Neural-network predictions for real and hypothetical materials (not calculations)

SbS₂ (space group #88) (at 300 K) was studied in ML-DFT (r2SCAN), where its isotopically pure lattice thermal conductivity equals 0.9 W/(m·K).